# Output of a DFT surrogate for known or invented materials

According to ML-r2SCAN+rVV10, orthorhombic Cs3Ce3Mn6Te3Se4S5 (space group Cmm2) has an electron effective mass m_n* (density of states) of 6.2 m0.